Estimated by a model fitted to DFT

Crystal & Theory & Remark & Ideal work of separation [J/m^2] \\
\hline
orthorhombic Ag$_{2}$SeO$_{4}$(111) covered by tetragonal TiSb$_{2}$(110) & ML-predicted r2SCAN+rVV10 & this method failed a lab check: work of separation & 1.36 \\
Rh(111) on TiSi-ended Ti5Si3(0001) (Mn5Si3 structure) & ML-predicted r2SCAN+rVV10 & this method has passed no lab check, and failed one on pairs that react & 5.4 \\
W(111) (Im$\bar{3}$m) covered by hexagonal Pm(0001) & ML-predicted r2SCAN+rVV10 & - & 3.52 \\
trigonal Li$_{2}$ZrF$_{6}$(10$\bar{1}$0) covered by trigonal TiTe$_{2}$(0001) & ML-predicted r2SCAN+rVV10 & this method failed a lab check: work of separation & 0.17 \\
cubic BaTe(100) covered by orthorhombic Nb$_{2}$C(100) & ML-predicted r2SCAN+rVV10 & this method failed a lab check: work of separation & 1.58 \\
Fd-3m Si(100) on Fm-3m Mg2Ge(111) & ML-predicted r2SCAN+rVV10 & - & 1.33 \\
Fe(110) in contact with TaN-terminated ε-TaN-type TaN(0001) & ML-predicted r2SCAN+rVV10 & this method has passed no lab check, and failed one on pairs that react & 3.14 \\
Fm-3m LiF(100) on Fm-3m RbF(100) & ML-predicted r2SCAN+rVV10 & - & 0.34 \\
tetragonal BaNb$_{7}$O$_{9}$(001) covered by cubic LaPb$_{3}$(100) & ML-predicted r2SCAN+rVV10 & - & 1.17 \\
Pm-3n Mo3Ga(110) on P63/mmc Re(10-10) & ML-predicted r2SCAN+rVV10 & - & 5.19 \\
Fm-3m VH2(111) on Fm-3m CsF(100) & ML-predicted r2SCAN+rVV10 & this method failed a lab check: work of separation & 0.32 \\
P63/m Si3N4(10-10) on Fm-3m Rb2Te(111) & ML-predicted r2SCAN+rVV10 & - & 0.84 \\